{"formula": "Pb3Ba/a-SiO2 stack", "xc": "ML-r2SCAN", "remark": "a learned potential made the glass; this method failed a lab check", "effective gate work function φm,eff [eV]": 3.12}
{"formula": "Pt3Si on amorphous Al2O3 with 4.5 O/nm² between them", "xc": "ML-r2SCAN", "remark": "a learned potential made the glass; this method failed a lab check", "effective gate work function φm,eff [eV]": 5.81}
{"formula": "Tl3Sc/a-SiO2 stack", "xc": "ML-r2SCAN", "remark": "a learned potential made the glass; this method failed a lab check", "effective gate work function φm,eff [eV]": 3.73}
{"formula": "Zn3Co/a-ZrO2 stack", "xc": "ML-r2SCAN", "remark": "a learned potential made the glass; this method failed a lab check", "effective gate work function φm,eff [eV]": 3.85}